Neural-network predictions for possibly hypothetical materials:

1. tetragonal TeWO5 [P4/n]: ML-r2SCAN+U+rVV10 average linear thermal expansion coefficient at 300 K 16.7 ppm/K
2. Sr3SiO5(101)/AgInSe2(101) heterointerface, fit 2: ML-r2SCAN+rVV10 with HSE06 band edges valence band discontinuity ΔEv (positive if higher in the film) -1.53 eV
3. La4Zr5O2S12 [Amm2]: ML-DFT-HSE06 predicted energy gap 0.06 eV
4. ScNb2Ge2 [P4/mbm], (211) surface: ML-DFT-r2SCAN vacuum work function 3.99 eV
5. orthorhombic lead monoxide (PbO) [Pbcm], bismuth substituting for lead: ML-r2SCAN+rVV10 with HSE06 band edges (remark: further charges may be stable) donor level (0/+1) above Ev 2.91 eV
6. monoclinic CuPt3La4 [Pm]: ML-DFT-r2SCAN bulk modulus K 78 GPa
7. triclinic RhLuF7 [P1]: ML-r2SCAN+U ΔHf -2.85 eV/atom
8. SrTm2Se4 [Pnma]: ML-r2SCAN+rVV10 (remark: 4f levels left out) predicted energy gap 1.75 eV
9. monoclinic Ge2SnAs3 [C2/m], tin vacancy, at the chemical potential limit most favorable to the defect: ML-r2SCAN+rVV10 with HSE06 band edges (remark: further charges may be stable) formation energy with the Fermi level at midgap 1.36 eV
10. monoclinic Mo2ZrTmKO10 [C2/m]: ML-DFT-r2SCAN bulk modulus K 54 GPa
11. orthorhombic Mg2Sr3 [Pnnm]: ML-DFT-r2SCAN ΔHf 0.00 eV/atom
12. monoclinic V4O13Sb2 [P2/c]: ML-DFT-r2SCAN bulk modulus K 64 GPa
13. monoclinic NH4Cu2F5·NH3 (010) [Cc]: ML-DFT-r2SCAN ionisation energy 6.21 eV
14. hexagonal zirconium dichloride (ZrCl2) [P63/mmc], (0001) facet: ML-r2SCAN+D4 ionisation energy 4.07 eV
15. monoclinic ZrTe2O8 [C2/c]: ML-DFT-r2SCAN low-frequency dielectric constant 13.8
16. monoclinic V2Nb2Ca6Ba5O21 (110) [Cm], from the bulk band edges: ML-DFT-r2SCAN ionisation energy 4.64 eV
17. Fe–Ta–B amorphous alloy (66 at.% Fe, 19 at.% Ta and 15 at.% B): ML-DFT-r2SCAN (remark: a learned potential made the glass) density 10.11 g/cm^3
18. orthorhombic BiGaMg14 [Amm2]: ML-DFT-r2SCAN G 17.3 GPa
19. TaSe2 homobilayer: ML-r2SCAN+rVV10 (remark: this method failed a lab check) work of adhesion (Wad) 0.359 J/m²
20. Pb3Ca on amorphous HfSiO4: ML-DFT-r2SCAN (remark: a learned potential made the glass) unrelaxed W_sep 1.19 J/m²
21. C3H12Ga2N2Se7 [P21], (10-1) surface, from the bulk band edges: ML-r2SCAN+rVV10 ionisation energy 5.22 eV
22. a-SiMgTiAlOx (Si:Mg:Ti:Al = 39:31:21:9): an ML model of a learned potential density 2.87 g/cm^3
23. La3YGe2C [Immm]: ML-DFT-r2SCAN average linear thermal expansion coefficient at 300 K 9.4 ppm/K
24. monoclinic TaTi3C (100) [C2/m]: ML-RPBE energy of sulfur adsorption with the revised Perdew–Burke–Ernzerhof (RPBE) functional -3.53 eV